Estimates for ideal, clean interfaces

crystal; method; remark; work of separation [J/m²]
Rh (111)/YAlO3 (001) stack; ML-estimated r2SCAN+rVV10; this method failed a lab check: a work of adhesion's change between two substrates; 1.72
Pmc21 AlInN2(110) [wurtzite (10-10)] on I4/mmm Bi2O2Se(112); ML-estimated r2SCAN+rVV10; -; 1.83